Estimated by a model fitted to DFT

InP, V_{P}-mediated Cl_{P} diffusion, q=+1 by estimated r2SCAN → migration barrier 2.2 eV
wurtzite BeO (P6_3mc, hexagonal), Na_{i}–Mg_{Be} center by ML-estimated HSE06 (remark: shallow levels aren't counted) → transition level above valence band (+1/-1) 7.67 eV
MgO, N_{O}–Li_{Mg} center by estimated HSE06 → binding energy (positive if they attract) (Li_Mg(-1) + N_O(-1) → Li_Mg–N_O(-2)) -0.65 eV
monoclinic ZrO2, H_{i}–Ag_{Zr} center by ML-estimated HSE06 → binding energy (positive if they attract) (between neutral defects) 4.91 eV
hexagonal GeO2, Se_{O}–Se_{O} center by surrogate HSE06 (remark: shallow levels aren't counted) → transition level above valence band (+2/+1) 1.84 eV
θ-Al2O3, Co_{i}–P_{Al} center by ML-HSE06 → binding energy (positive if they attract) (P_Al(-2) + Co_i(0) → P_Al–Co_i(-2)) 1.9 eV
CdTe (F-43m), Sn migration by the interstitial mechanism, zinc-blende, charge 0 by ML-HSE06 → migration barrier 0.64 eV
quartz (SiO2) (P3_221, trigonal), V_{O}–I_{O} center by estimated HSE06 (remark: shallow levels aren't counted) → transition level above valence band (+1/0) 5.72 eV
monoclinic InGaZnO4 (P2/m, monoclinic), Ti_{Ga}–Sc_{In} center, ordered alloy phase by ML-estimated HSE06 → binding energy (positive if they attract) (Fermi level at the conduction band's bottom) 0.08 eV
cubic diamond (C), F_{i}–N_{C} center by estimated HSE06 → binding energy (positive if they attract) (between neutral defects) 5.68 eV
wurtzite GaN (P63mc), Hf on Ga's site next to Sc on Ga's site by ML-estimated HSE06 → binding energy (positive if they attract) (Hf_Ga(+1) + Sc_Ga(0) → Hf_Ga–Sc_Ga(+1)) 0.1 eV
cubic BAs (F-43m, cubic), Se_{As}–Ga_{As} center by ML-estimated HSE06 (remark: shallow levels aren't counted) → transition level above valence band (0/-1) 0.74 eV